# ML estimates for materials that may not exist

[ML-r2SCAN+U] Fe3Mo7O20 (Cmmm): B0 = 218 GPa
[ML-r2SCAN] monoclinic CrOPrSe₂ (#12), at 300 kelvin: κL (isotopically pure) = 7.0 W m⁻¹ K⁻¹
[ML-r2SCAN] tetragonal BaHf₃Te₅V₃Y₂ (#82): bulk resistivity at room temperature = 124 μΩ·cm
[ML-r2SCAN] stack with a mixed oxide of praseodymium (75%) and cerium (25%) between amorphous SiO₂ and amorphous HfO₂ (remark: a learned potential made the glass; this method failed a lab check; the HfO2 is largely crystalline): ΔVT = -0.557 V
[ML-r2SCAN+rVV10] orthorhombic C₂N₉Ta₅Te₃ (#35): shear modulus μ = 36.0 GPa
[ML-r2SCAN] BaIrGe2 (Cmcm): B0 = 77 GPa
[ML-r2SCAN] cubic AlCuLiMn(100) surface (#216): work function Φ = 3.62 eV
[ML-r2SCAN+rVV10] two-layer LiAsH₂O₂ (remark: this method failed a lab check): energy per unit area required to separate the layers = 0.193 J m⁻²
[ML-r2SCAN+rVV10 with HSE06 band edges] orthorhombic Cd₄SeTe₃ (#31), substitutional F on the Te site, Δμ at the growth limit of lowest defect ΔHf (remark: further charges may be stable): energy of defect formation with the Fermi level at the gap centre = 1.20 eV
[ML-DD-RSH-CAM] trigonal AlCu₂LaSe₄ (#152), Cu vacancy (remark: further charges may be stable): donor level (1+/0) above Ev = 0.01 eV
[ML-r2SCAN] orthorhombic Ni₂PtV₂ (#71): predicted electronic band gap = 0.00 eV
[ML-PBEsol+U] monoclinic KS₂SeSiTl (#12): optical dielectric constant = 5.17